Co2Ni2Be (space group I4/mmm) by ML-DFT-r2SCAN => ε2^inter(0.5 eV) 72
Ba4CoIn (space group C2/m) by ML-DFT-r2SCAN => lightness (L*) 75
Cs3BiSe3 (space group P2_13) by ML-r2SCAN+rVV10 and r2SCAN => mean energy of the longitudinal polar phonons 13 meV
C12H16FeN6O2As2 (space group P-1) by ML-r2SCAN+rVV10 => energy of the next conduction band above the lowest one 0.1 eV
Bi2TeSe35S9 (space group C2) by ML-r2SCAN+rVV10 and r2SCAN => maximum clamped-film piezoelectric constant e31,f 0.24 C m⁻²
CaBi2HfO6 (space group R3), interstitial H, in the growth that favours it most by ML-r2SCAN with HSE06 band edges (remark: further charges may be stable) => formation energy in the -1 charge state with the Fermi level at the valence band maximum 4.3 eV
La6TiMo2O15F (space group P-62m) by ML-r2SCAN+U+rVV10 and HSE06 => maximum IR mode intensity 3968 km/mol
Hf5TiOs4 (space group P6/mmm) by ML-DFT-r2SCAN => ωp,max 3.6 eV
Sr2NbSb (space group Fm-3m) by ML-DFT-r2SCAN => 633 nm reflectance 42 %
interface between Ti2N and InAlP2(001) by ML-r2SCAN with HSE06 band edges (remark: this method failed a lab check) => ΦBp 1.2 eV
Li3Ac2BiAt4 (space group I4/m) by ML-r2SCAN with spin–orbit coupling => magnitude of the conduction-band spin splitting 0 meV
Mg3InN (space group Pm-3m) by ML-DFT-r2SCAN => 700–1350 nm absorption cross section per volume of a sphere in water in the small-particle limit 4.4 μm²/μm³